These calculated values have been blurred a little, so none is exact

At the approximate HSE06 level, the C-F pair (C(i)–F(i)) in 4H-SiC shows a binding energy (positive if they attract) (C_i(-1) + F_i(-1) → C_i–F_i(-2)) of 0.61 eV.